Rough figures, taken from calculations and perturbed at random

Y2O3 [Ia-3], +2 state of Ni_int, bixbyite, unpaired electrons: 2 / approximate r2SCAN / migration energy (in all three dimensions): 1.26 eV
Al2O3 [R-3c], +3 state of Cr interstitial, corundum, unpaired electrons: 3 / approximate r2SCAN (remark: 1 of the search's elastic bands or relaxations gave no result, which could hide a lower path) / hopping barrier for long-range diffusion (along [0 0 1]): 3.77 eV
AlN, Pd in interstitial configuration carrying total charge 0, wurtzite / approximate HSE06 / kinetic barrier to long-range diffusion (within the (0 0 1) plane): 0.94 eV
Hf0.5Zr0.5O2 in hafnia's polar orthorhombic form, with Hf and Zr in alternate (001) planes, B_int in charge state +3 / approximate r2SCAN / migration enthalpy (along [1 0 0]): 0.52 eV
Y3Al5O12 [Ia-3d], Si interstitial with charge +4, garnet / approximate HSE06 / activation energy for migration (in all three dimensions): 2.27 eV
bixbyite In2O3, interstitial Cu atoms, q = +2, unpaired electrons: 1 / approximate r2SCAN / rate-limiting migration barrier (in all three dimensions): 0.22 eV
W [Im-3m], Zn on W moving with a neighbouring V_W, bcc / approximate r2SCAN / migration barrier (in all three dimensions): 2.64 eV
ZrO2 [P21/c], Ga_int in the +1 charge state, monoclinic / approximate HSE06 / kinetic barrier to long-range diffusion (along [1 0 1]): 2.58 eV
HfO2, In interstitial in charge state +1, polar orthorhombic / approximate r2SCAN / diffusion barrier (along [0 0 1]): 1.24 eV
SiC [P63mc], Ge atom at an interstitial site in the 0 charge state, 4H / approximate r2SCAN / migration barrier (within the (0 0 1) plane): 2.45 eV
CoSi2 [Fm-3m], manganese migration by the vacancy mechanism, fluorite-type, on Co's site, paired with a vacancy of Co / approximate r2SCAN (remark: The search reached its limit of time before it had tried every likely hop, so a lower path is likelier than usual) / migration enthalpy (at least along [0 1 1]): 2.59 eV
TiO2 [P42/mnm], interstitially diffusing Au in charge state +1, rutile / approximate r2SCAN / migration enthalpy (along [0 0 1]): 0.14 eV